According to ML-r²SCAN+rVV10, In (101) on a LiAlO2 (100) (γ-LiAlO2 structure) substrate (remark: this method failed a lab check) has a work of interfacial separation per unit area of 0.36 J/m2.
At the ML-r²SCAN+rVV10 level, ordered Sr0.75Ca0.25I2 (P4/nbm) shows an estimated electronic band gap of 3.83 eV.
At the ML-r2SCAN meta-GGA level, B4MoY (P3) (T = 300 K) shows a lattice thermal conductivity κ_pure of isotopically pure material of 37 W/m-K.
According to ML-r²SCAN+U, CsFeLaO6Zn (Pc) has a compression modulus of 62 GPa.
At the ML model of a dielectric-dependent hybrid with spin–orbit coupling level, the CaZr0.25Sn0.75O3/SrSnO3 interface, coherently strained to (001)-oriented K0.5Ag0.5TaO3 (remark: this method failed a lab check) shows a valence band discontinuity ΔEv (positive if higher in CaZr0.25Sn0.75O3) of 0.02 eV.
According to ML-r2SCAN meta-GGA, Rb2SrMgF6 (P4/mbm) has an estimated electronic band gap of 7.45 eV.
According to ML-HSE06 hybrid DFT, the (001) surface of CuF6Mg2 (P4_2/mnm) (from the bulk band edges) has a valence band maximum below the vacuum level of 8.80 eV.
According to ML-r2SCAN meta-GGA, a neutral Sr vacancy in Sr3Ni2Pt2Si4 (Immm) (Sr-rich) has an E_form of 3.14 eV.
According to ML-r²SCAN+D3, ordered Ba0.5Ca0.5S (Pnma) has an estimated electronic band gap of 2.50 eV.
At the ML-r2SCAN meta-GGA level, Ba3O5Se2Zr2 (P4_2/mnm) shows a heat of formation of -3.13 eV/atom.
At the ML-DFT (PBEsol) level, La2NiGa2 (Cmcm) shows a heat of formation of -0.54 eV/atom.
At the ML-r²SCAN+rVV10 level, AgCu5S3 (P6322) shows a heat of formation of -0.14 eV/atom.
According to ML-HSE06 hybrid DFT, the (001) surface of ZrF4 (P-1) (from the bulk band edges) has a valence band maximum below the vacuum level of 12.06 eV.
At the ML-r2SCAN meta-GGA level, the (113) surface of Hf2Zr5Al13 (P4/mmm) shows a surface energy γ of 1.71 J/m2.
According to ML-r2SCAN meta-GGA, crystalline HfMoN2 on amorphous Al2O3 with 4.5 O/nm² between them (remark: a learned potential made the glass; this method failed a lab check) has a gate electrode EWF of 4.99 eV.
At the ML-r²SCAN with HSE06 band edges level, the Li_Zn defect in BeN4Si2Zn (I-4) (optimal growth conditions for forming the defect) (remark: further charges may be stable) shows a formation energy ΔEf with the Fermi level at the center of the bandgap of 1.02 eV.
According to ML-r²SCAN+rVV10 with HSE06 band edges, the S_Sn defect in S4SnZn2 (I-42m) (optimal growth conditions for forming the defect) (remark: further charges may be stable) has a formation energy ΔEf with the Fermi level at the center of the bandgap of 2.33 eV.
At the ML-r2SCAN meta-GGA level, glassy Ge0.54Ta0.46 (remark: a learned potential made the glass; the modulus is about 15% above a fully relaxed glass's) shows an elastic modulus of 122 GPa.
At the ML-r2SCAN meta-GGA level, CrLa17O36Sr6 (P1) shows a shear modulus of 38.6 GPa.
According to ML-r2SCAN meta-GGA, a dilute Sb solute in Mn (Im-3m) has a solution enthalpy referenced to the pure solute element of 0.03 eV.
According to ML-r2SCAN meta-GGA, Li15Sb (P-6m2) has a compression modulus of 16.6 GPa.
According to ML-r2SCAN meta-GGA, Pd in hcp Co at 400 K has a segregation free energy at grain boundaries (ΔF_seg) of -0.27 eV.
At the ML-r2SCAN meta-GGA level, the (101) surface of CaGdPd2 (P4/mmm) shows a work function Φ of 2.94 eV.
At the ML-r2SCAN meta-GGA level, the v_B[0] defect in B2N6O5 (C2/m) (B-rich conditions) shows an E_form of 6.31 eV.
At the ML-r2SCAN meta-GGA level, the (331) surface of AuCo2Ti (Fm-3m) shows a work function Φ of 4.34 eV.
According to ML-r2SCAN meta-GGA, AsCo2 (P4/nmm) (remark: without LO-TO splitting) has a maximum zone-center phonon frequency (no LO-TO splitting) of 294 cm-1.
At the ML-r2SCAN meta-GGA level, Hg2Mn3Pd18Pt12 (P4_322) shows a compression modulus of 198 GPa.
At the ML-r2SCAN meta-GGA level, La2NiRh (P2_1/m) shows a compression modulus of 66 GPa.
According to ML-DFT (PBEsol), Co3Ge8Ni27Si2Zr8 (P4/mmm) has a ρ(300 K) of 76 micro-ohm cm.
According to ML-r²SCAN with HSE06 band edges, the TaMoN/CdTe (110) contact (remark: this method failed a lab check) has an n-type SBH of 0.09 eV.
At the ML-HSE06 with spin–orbit coupling level, Al0.8125Ga0.1875As0.75P0.25/AlAs on GaAs(110) (remark: this method failed a lab check) shows a valence band discontinuity ΔEv (positive if higher in Al0.8125Ga0.1875As0.75P0.25) of 0.02 eV.
According to ML-r²SCAN+rVV10, Pnma BaCu2S2(101) on Fm-3m Rh(111) (remark: this method failed a lab check) has an interface separation energy of 2.21 J/m2.